At the ML-r2SCAN+rVV10 level, monolayer WSe2 on IrO2(110) shows a work of adhesion W<sub>adh</sub> for rigid separation of 0.5 J/m2. At the ML-r2SCAN+rVV10 level, a (01-111) slab of scandium(III) sulfide (Sc<sub>2</sub>S<sub>3</sub>) in R-3m, #166 (from the bulk band edges) shows a VBM depth below vacuum of 6.3 eV. At the ML-RPBE level, Rh<sub>2</sub>SnAg(101) in Pmn2<sub>1</sub>, #31 shows an adsorption energy of CO calculated with the RPBE functional of -2.0 eV. According to ML-r2SCAN and HSE06, Ca<sub>3</sub>Cu<sub>3</sub>(AsO<sub>4</sub>)<sub>4</sub> in P2<sub>1</sub>/c, #14 has a high-frequency dielectric constant of 3.2. At the ML-PBEsol level, BaHf<sub>2</sub>Re<sub>3</sub> in P-3m1, #164 shows a predicted bandgap of 0.0 eV. At the ML-r2SCAN level, SrZr7Fe2TcO20 in P1 shows a shear modulus μ of 76 GPa. According to ML-r2SCAN+rVV10, a Pbca ZnSb (100)/I4/mcm Mo<sub>5</sub>Si<sub>3</sub> (101) junction (remark: this method failed a lab check) has a separation work of 2.4 J/m2. According to ML-r2SCAN, ZnSn<sub>2</sub>O<sub>5</sub>(010) in Cmcm, #63 has a VBM depth below vacuum of 7.0 eV.